Estimates, from a fitted model

# ML-estimated dielectric constant; ML-estimated volume per atom [Å^3]; ML-estimated Debye temperature Θ_D [K]; ML-estimated thermal conductivity [W m⁻¹ K⁻¹]
KBiMoWO8 | 25.0 14.36 271 1.4
Ge₀.₇Si₀.₃F₄ | 3.76 14.63 229 1.9
C₃K | 5.3 18.74 282 13
silver hydride (AgH) | 16.7 11.25 233 3.5
BeLu₄O₂₂Ta₂Ti₅ | 26.9 11.32 455 1.6
Na₀.₆₇MoAg₁.₃₃O₄ | 8.9 14.01 243 1.0
monoclinic Ca₄Co₃GdO₁₀ [Cm] | 15.1 12.08 441 2.5
GaO₃Sm | 19.6 11.34 513 6.1
B₆BrNa₃O₁₀ | 5.8 11.89 514 2.5
Hf₃O₁₅Pb₅Ti₂ | 277 13.58 295 1.6
Ca₀.₉Sr₀.₁VO₃ | 57 10.92 634 2.5
barium gadolinium tantalate (Ba₂GdTaO₆) | 38.5 15.35 388 2.8
CuO₈Ta₂Zr | 30.4 11.44 433 2.5
Gd₃.₃₉Ga₄.₆₁O₁₂ | 13.9 12.00 497 5.7
MnTm(PO4)2 | 8.5 11.91 469 2.7
Ba₃Mg₂Mn₃O₁₃Si | 12.8 12.78 446 1.7
HfNbO₆Sm | 26.4 12.75 435 2.1
Ag₂CaMg₁₅O₂₀Zn₃ | 12.1 10.31 647 3.8
CdS₇Ti₃ | 30.5 20.1 315 1.2
Bi₂O₉Si₃ | 9.0 13.80 388 2.4
Sn₁.₉Pb₁.₁O₄ | 16.3 16.56 254 2.4
LiMg0.7Zn0.3PO4 [Pnma] | 7.6 10.07 645 2.5
tetragonal Br₂CuSe₂Sr₂ [I4/mmm] | 10.8 27.1 191 1.0
Br₂CuO₆ | 6.7 14.68 239 2.1